Surrogate-model predictions

fluorite-type NiSi2(110) on a tetragonal CuGaSe2(110) substrate | ML-estimated r²SCAN+rVV10 (remark: this method failed a lab check: work of separation) | work of separation 1.24 J/m²
cubic DyH2(111) on a L12 NbRh3(110) substrate | ML-estimated r²SCAN+rVV10 | work of separation 3.06 J/m²
Pm-3m NbRh3(111) on Pm-3m SmRh(111) | ML-estimated r²SCAN+rVV10 | work of separation 3.69 J/m²
B2 TbMg(100) on an anti-ThCr2Si2-type Gd2BiO2(103) substrate | ML-estimated r²SCAN+rVV10 | work of separation 1.92 J/m²
orthorhombic Hf3AlN(010) on a cubic MgSe2(110) substrate | ML-estimated r²SCAN+rVV10 (remark: this method failed a lab check: work of separation) | work of separation 3.78 J/m²
Ir(111)/TiC(110) | ML-estimated r²SCAN+rVV10 (remark: this method has passed no lab check, and failed one on pairs that react) | work of separation 5.09 J/m²
P4/mmm MnGa(001) on Fm-3m KCl(100) | ML-estimated r²SCAN+rVV10 (remark: this method failed a lab check: work of separation) | work of separation 0.35 J/m²
I41/amd Sn(101) on Pm-3m HoRh(110) | ML-estimated r²SCAN+rVV10 | work of separation 2.25 J/m²
fcc Co(100) on a rhombohedral YI3(0001) substrate | ML-estimated r²SCAN+rVV10 (remark: this method failed a lab check: work of separation) | work of separation 0.43 J/m²
Al(001)/α-cristobalite-type SiO2(001) | ML-estimated r²SCAN+rVV10 (remark: this method failed a lab check: a work of adhesion's change between two substrates) | work of separation 1.81 J/m²
rhombohedral Ni3S2(10-11) on a NiAs-type RhTe(10-11) substrate | ML-estimated r²SCAN+rVV10 | work of separation 1.49 J/m²
Ca(001) on TiAl-ended Ti3AlN(111) (antiperovskite structure) | ML-estimated r²SCAN+rVV10 (remark: this method has passed no lab check, and failed one on pairs that react) | work of separation 1.87 J/m²
Td-WTe2(001) on a monoclinic Lu2SiO5(20-1) substrate | ML-estimated r²SCAN+rVV10 (remark: this method failed a lab check: work of separation) | work of separation 0.4 J/m²
hexagonal Nb3Te4(10-10) on a ferroelectric orthorhombic ZrO2(100) substrate | ML-estimated r²SCAN+rVV10 (remark: this method failed a lab check: work of separation) | work of separation 1.19 J/m²
trigonal MgI2(0001) on a cubic Rb2PbCl6(111) substrate | ML-estimated r²SCAN+rVV10 | work of separation 0.21 J/m²
R32 Ni3Se2(10-11) on C2/m Ni3Sn4(001) | ML-estimated r²SCAN+rVV10 | work of separation 1.34 J/m²